crystal  method  interfacial energy [J/m²]
ZrC in contact with InP(001)  ML-r2SCAN meta-GGA  0.15
ScAg₄ in contact with BeTe(001)  ML-r2SCAN meta-GGA  0.19
ScIr in contact with CdZnTe₂(001)  ML-r2SCAN meta-GGA  0.50
NbB₂ in contact with AlGaN₂(0001̄)  ML-r2SCAN meta-GGA  0.14
TiB in contact with ZnTe(110)  ML-r2SCAN meta-GGA  1.44
Pd₂B in contact with Si(110), with Ga segregated at the interface  ML-r2SCAN meta-GGA  0.11
NiSi in contact with 3C-SiC(110)  ML-r2SCAN meta-GGA  2.39
Er₃Si₅ in contact with AlAs(110)  ML-r2SCAN meta-GGA  0.11
Pt₃Pb in contact with GaSb(001)  ML-r2SCAN meta-GGA  -0.71
Nb₂Se in contact with In₂AsP(001)  ML-r2SCAN meta-GGA  0.23
VSn2 on InP(001)  ML-r2SCAN meta-GGA  0.66
NiB in contact with O-terminated diamond(111)  ML-r2SCAN meta-GGA  -3.57
NbAu₂ in contact with BAs(001)  ML-r2SCAN meta-GGA  1.16
Hf₂Si in contact with InAlP₂(110)  ML-r2SCAN meta-GGA  0.62
MgPd in contact with O-terminated diamond(001)  ML-r2SCAN meta-GGA  -3.67
NiGe on InGaP2(110)  ML-r2SCAN meta-GGA  0.97
α-FeSi₂ in contact with AlN(101̄0)  ML-r2SCAN meta-GGA  2.41
TiIr in contact with AlGaAs₂(110)  ML-r2SCAN meta-GGA  0.76
CaBi₂ in contact with Ga₂AsP(001)  ML-r2SCAN meta-GGA  -0.07
PtCoO₂ in contact with Si(001), with Te segregated at the interface  ML-r2SCAN meta-GGA  -3.85
Ni3Ge on In2AsP(110)  ML-r2SCAN meta-GGA  0.90
SrVO₃ in contact with AlN(0001)  ML-r2SCAN meta-GGA  -1.84
OsB₂ in contact with Ge(001)  ML-r2SCAN meta-GGA  1.61
ScNiGa₂ in contact with AlGaAs₂(001)  ML-r2SCAN meta-GGA  0.47